compound  method  remark  electron barrier [eV]
amorphous Zn$_{0.7}$Zr$_{0.3}$O$_{1.3}$/InGaAs$_{2}$ gate stack  ML-r2SCAN with hybrid band edges  a learned potential made the glass; this method failed a lab check  1.30
amorphous Sc$_{0.6}$Al$_{0.4}$O$_{1.5}$/Si$_{3}$Ge gate stack  ML-r2SCAN with hybrid band edges  a learned potential made the glass; this method failed a lab check  2.00
amorphous Sc1O0.91N0.39 on monolayer WSe2  ML-r2SCAN with hybrid band edges  a learned potential made the glass; this method failed a lab check  1.79
amorphous Zn0.9Ta0.1O1.15 on 4H-SiC  ML-r2SCAN with hybrid band edges  a learned potential made the glass; this method failed a lab check  -1.51
amorphous Sn$_{0.7}$Sc$_{0.3}$O$_{1.85}$/GaN gate stack  ML-r2SCAN with hybrid band edges  a learned potential made the glass; this method failed a lab check  -0.53
amorphous PNbO5 on InGaAs2  ML-r2SCAN with hybrid band edges, after melting in r2SCAN  this method failed a lab check  1.84
amorphous Ge$_{0.6}$Zr$_{0.4}$O$_{2}$/4H-SiC gate stack  ML-r2SCAN with hybrid band edges  a learned potential made the glass; this method failed a lab check  0.50
amorphous Si$_{0.8}$Pr$_{0.2}$O$_{1.16}$N$_{0.5}$/4H-SiC gate stack  ML-r2SCAN with hybrid band edges  a learned potential made the glass; this method failed a lab check; 4f levels left out  1.99
amorphous Zr$_{0.9}$Lu$_{0.1}$O$_{1.42}$N$_{0.35}$/monolayer WS$_{2}$ gate stack  ML-r2SCAN with hybrid band edges  a learned potential made the glass; this method failed a lab check  1.40
amorphous Y$_{0.7}$Ga$_{0.3}$O$_{1.5}$/InAs gate stack  ML-r2SCAN with hybrid band edges  a learned potential made the glass; this method failed a lab check  2.82
amorphous Hf$_{0.6}$Er$_{0.4}$O$_{1.31}$N$_{0.33}$/monolayer MoSe$_{2}$ gate stack  ML-r2SCAN with hybrid band edges  a learned potential made the glass; this method failed a lab check; 4f levels left out  2.34
amorphous Dy0.6Hf0.4O1.7 on SiGe  ML-r2SCAN with hybrid band edges  a learned potential made the glass; this method failed a lab check; 4f levels left out  2.09
amorphous Lu$_{0.8}$Ta$_{0.2}$O$_{1.46}$N$_{0.16}$/GaN gate stack  ML-r2SCAN with hybrid band edges  a learned potential made the glass; this method failed a lab check  1.47
amorphous Al$_{0.5}$Sm$_{0.5}$O$_{1.09}$N$_{0.27}$/monolayer WS$_{2}$ gate stack  ML-r2SCAN with hybrid band edges  a learned potential made the glass; this method failed a lab check; 4f levels left out  2.54
amorphous Zr$_{0.6}$Sc$_{0.4}$O$_{1.54}$N$_{0.17}$/GaN gate stack  ML-r2SCAN with hybrid band edges  a learned potential made the glass; this method failed a lab check  1.22
amorphous Hf$_{0.9}$Al$_{0.1}$O$_{1.95}$/InAs gate stack  ML-r2SCAN with hybrid band edges  a learned potential made the glass; this method failed a lab check  3.46
amorphous Zr$_{0.8}$Ge$_{0.2}$Se$_{1.71}$N$_{0.19}$/4H-SiC gate stack  ML-r2SCAN with hybrid band edges  a learned potential made the glass; this method failed a lab check  0.21
amorphous Ho$_{0.6}$Ge$_{0.4}$O$_{1.7}$/4H-SiC gate stack  ML-r2SCAN with hybrid band edges  a learned potential made the glass; this method failed a lab check; 4f levels left out  0.24
amorphous Ta$_{0.7}$Sc$_{0.3}$O$_{2.2}$/GaSb gate stack  ML-r2SCAN with hybrid band edges  a learned potential made the glass; this method failed a lab check  1.59
amorphous Lu$_{0.8}$Hf$_{0.2}$O$_{1.6}$/InAlAs$_{2}$ gate stack  ML-r2SCAN with hybrid band edges  a learned potential made the glass; this method failed a lab check  1.74
amorphous Zr$_{0.6}$Hf$_{0.4}$S$_{1.71}$N$_{0.19}$/4H-SiC gate stack  ML-r2SCAN with hybrid band edges  a learned potential made the glass; this method failed a lab check  0.06
amorphous Pr$_{0.7}$Ta$_{0.3}$O$_{1.8}$/4H-SiC gate stack  ML-r2SCAN with hybrid band edges  a learned potential made the glass; this method failed a lab check; 4f levels left out  0.27
amorphous Ge$_{0.8}$Al$_{0.2}$O$_{1.9}$/GaN gate stack  ML-r2SCAN with hybrid band edges  a learned potential made the glass; this method failed a lab check  1.29
amorphous Co$_{0.9}$Ba$_{0.1}$O$_{1.45}$/GaSb gate stack  ML-r2SCAN with hybrid band edges  a learned potential made the glass; this method failed a lab check  1.10